Estimated by a model fitted to DFT

Calculations on C on As's site next to Nb on Ga's site in zinc-blende GaAs in F-43m with surrogate HSE06 (remark: shallow levels aren't counted) yield a trap level Et − Ev (0/+) of 0.7 eV.
Calculations on the Te(O)–V(Hf) complex in HZO (HfZrO4) in Pc (an ordered alloy) with ML-HSE06 (remark: shallow levels aren't counted) yield a trap level Et − Ev (2-/0) of 2.71 eV.
Calculations on the F(O)–Fe(In) complex in bixbyite indium(III) oxide with ML-estimated HSE06 (remark: shallow levels aren't counted) yield a trap level Et − Ev (0/+) of 1.87 eV.
Calculations on As on Be's site next to Li on Be's site in wurtzite BeO in P63mc with surrogate HSE06 (remark: shallow levels aren't counted) yield a trap level Et − Ev (4-/2-) of 9.16 eV.
With ML-HSE06, we obtain for the Cl(O)–Li(Zr) complex in baddeleyite (zirconium dioxide) (remark: shallow levels aren't counted) a trap level Et − Ev (2-/0) of 1.68 eV.
Calculations on the Lu(Hf)–Mg(Hf) complex in monoclinic hafnia in P21/c with surrogate HSE06 (remark: shallow levels aren't counted) yield a trap level Et − Ev (+/2+) of 0.17 eV.
Calculations on Ta on Al's site next to interstitial F in θ-Al2O3 in C2/m with ML-HSE06 (remark: shallow levels aren't counted) yield a trap level Et − Ev (-/0) of 5.53 eV.
With surrogate HSE06, we obtain for the Mo(Al)–H(i) complex in wurtzite aluminum nitride in P63mc (remark: shallow levels aren't counted) a trap level Et − Ev (2+/3+) of 0.98 eV.